Machine-learning estimates, not calculations

compound, space group, system, method, remark, result
baddeleyite-type HfO2, -, complex of a Cu_Hf substitution and Y substituting for Hf, ML-HSE06, shallow levels aren't counted, position of the -1/-2 level above the VBM 1.43 eV
α-quartz SiO2, P3221, Se on O's site next to Zn on Si's site, ML-estimated HSE06, shallow levels aren't counted, +1/0 level relative to the VBM 2.21 eV
beta-Ga2O3, -, Si_O-Sn_Ga complex, ML-predicted HSE06, shallow levels aren't counted, ε(+3/+1) above the valence band maximum 2.02 eV
4H-SiC, -, N on C's site next to Pt on C's site, surrogate HSE06, shallow levels aren't counted, energy of the +3/+2 transition above the valence band top 0.3 eV
alpha-Al2O3, R-3c, single O interstitial paired with K on the Al sublattice at nearest-neighbour distance, ML-estimated HSE06, shallow levels aren't counted, location of ε(-2/-4) above the valence band edge 4.95 eV